Si0.6Hf0.4O1.45N0.36/InGaAs2 interface by ML-r²SCAN with hybrid band edges (remark: a learned potential made the glass; this method failed a lab check) => electron barrier 3.41 eV
Mg4La6O12Te [I-43m] by ML-HSE06 hybrid DFT => estimated band gap 3.91 eV
NbFeAsIrPdRh [Pnma], (2 0 1) facet by ML-r2SCAN meta-GGA => surface energy 1.73 J/m²
Au3In11 [Immm] by ML-r2SCAN meta-GGA => plasma frequency 6.01 eV
C20H22Br2I2N8O4Te2 [P-1] by ML-r²SCAN+rVV10 => hole mass 5.2 m_e
ScSb (100) (Fm-3m) contact on AlF3 (0001) (R-3c) by ML-r²SCAN+rVV10 with HSE06 band edges (remark: this method failed a lab check) => electron barrier 2.88 eV
glassy Si–Sc–O (32.2 at.% Si, 1.3 at.% Sc and 66.4 at.% O) by ML-HSE06 hybrid DFT (remark: a learned potential made the glass) => estimated gap with tail states 6.26 eV
Ba2FeBiSb [Pmmn] by ML-r²SCAN+rVV10 => plasma frequency 1.32 eV